Surrogate-model predictions

Task: estimate the ML-predicted HSE06 result for the Ni interstitial with the P-on-In substitution as its nearest neighbour in bixbyite In2O3.
Answer: binding energy associated with P_In(0) + Ni_i(0) → P_In–Ni_i(0) 1.23 eV

Task: estimate the ML-estimated HSE06 result for gold on the carbon site paired with a bismuth atom occupying a carbon site in diamond (C).
Answer: binding energy at E_F = mid-gap 4.36 eV

Q: What does surrogate HSE06 give for a complex of substitutional Si on the O sublattice and a Ni atom at an interstitial site in monoclinic ZrO2?
A: The binding energy (positive if they attract) (Si_O(-1) + Ni_i(0) → Si_O–Ni_i(-1)) is 1.34 eV.

Q: What does estimated HSE06 give for the P_Al-Se_N complex in wurtzite AlN (P63mc)?
A: The pair binding energy (P_Al(0) + Se_N(+1) → P_Al–Se_N(+1)) is 1.2 eV.

Q: What does ML-predicted HSE06 give for one Re atom in place of a host B atom adjacent to a single B interstitial in BN (F-43m)?
A: The binding energy (positive if they attract) (Re_B(0) + B_i(-1) → Re_B–B_i(-1)) is 4.33 eV.

Q: What does ML-estimated HSE06 give for Ge on Si's site next to interstitial Be in low quartz (SiO2)?
A: The binding energy at E_F = the conduction band's bottom is 1.29 eV.

Q: What does ML-HSE06 give for the B_Ge-Ge_i complex in diamond-cubic Ge (Fd-3m)?
A: The binding energy for E_F pinned at mid-gap is 1 eV.

Task: estimate the ML-estimated HSE06 result for a Hf vacancy beside In on the Zr site in HfZrO4 (Pc) (an ordered alloy).
Answer: binding energy of the pair in charge state 0 0.82 eV

Task: estimate the ML-predicted HSE06 hybrid DFT result for aluminum on the silicon site complexed with vanadium at an interstitial site in 3C-carborundum.
Answer: binding energy for Al(Si)⁻ + vanadium(i)²⁺ -> (Al(Si)-vanadium(i))⁺ (> 0 is attractive) 1.43 eV

Q: What does surrogate HSE06 give for the Be_Hf-V_Hf complex in monoclinic HfO2?
A: The charge-conserving binding energy for Be_Hf(0) + v_Hf(0) → Be_Hf–v_Hf(0) is 1.62 eV.

Task: estimate the ML-predicted HSE06 result for a fluorine atom occupying an oxygen site next to tungsten substituting for gallium in β-Ga2O3 (C2/m).
Answer: charge-neutral pair binding energy 0.08 eV

Task: estimate the ML-HSE06 result for a complex of Al replacing a Si atom and an Al_Si substitution in β-Si3N4.
Answer: binding energy of the -1 complex 0.24 eV

Task: estimate the surrogate HSE06 result for a chlorine atom at an interstitial site beside lanthanum substituting for aluminum in α-Al2O3.
Answer: binding energy of the neutral pair 0.6 eV

Q: What does ML-estimated HSE06 give for the Ge_Mg substitutional defect paired with an extra F atom between lattice sites at nearest-neighbour distance in rock-salt MgO?
A: The complex binding energy with E_F at mid-gap is 1.11 eV.

Q: What does estimated HSE06 give for an As_N substitution next to beryllium at a silicon site in sinoite (Si2N2O)?
A: The stabilization energy of the pair in As_N(+1) + Be_Si(+1) → As_N–Be_Si(+2) is 4.43 eV.

Q: What does ML-HSE06 give for Li on Ga's site next to Si on As's site in zinc-blende GaAs?
A: The binding energy of the pair in charge state 0 is 0.67 eV.

Task: estimate the ML-predicted HSE06 result for an extra Ni atom between lattice sites and substitutional Si on the O site side by side in alpha-quartz GeO2 (P3121).
Answer: equilibrium binding energy at mid-gap 1.93 eV

Q: What does estimated HSE06 give for substitutional Re on the Ga site immediately neighbouring Fe on the Ga sublattice in wurtzite GaN?
A: The binding energy in the neutral charge state is 0.61 eV.

Task: estimate the estimated HSE06 result for La occupying one Zn site and one Ge atom in place of a host Ga atom side by side in crystalline InGaZnO4, with Ga and Zn ordered in rows.
Answer: binding energy associated with Ge_Ga(+1) + La_Zn(+1) → Ge_Ga–La_Zn(+2) -0.24 eV

Q: What does estimated HSE06 give for Pd at a site normally held by Si and the As_Si substitutional defect on neighbouring sites in silicon?
A: The binding energy (positive if they attract) (As_Si(+1) + Pd_Si(-1) + e⁻ → As_Si–Pd_Si(-1)) is 0.89 eV.

Q: What does surrogate HSE06 give for niobium at a scandium site next to a scandium interstitial in bixbyite Sc2O3?
A: The energy gain upon Nb_Sc(+1) + Sc_i(+3) → Nb_Sc–Sc_i(+4) is -0.38 eV.

Task: estimate the ML-predicted HSE06 result for Y on La's site next to interstitial Cu in hexagonal La2O3 (P-3m1).
Answer: complex binding energy, Y_La(0) + Cu_i(-1) → Y_La–Cu_i(-1) 0.28 eV